Properties predicted by machine learning for materials that may not exist (not calculations).

Cr3Ir7 (space group C2/m), (10-1) surface by ML-r²SCAN -> electron work function 4.59 eV
amorphous Al74Y16B10 oxynitride with 14% N by ML-r2SCAN with HSE06's shift (remark: a learned potential made the glass; this method failed a lab check) -> estimated optical band gap (Tauc) 5.17 eV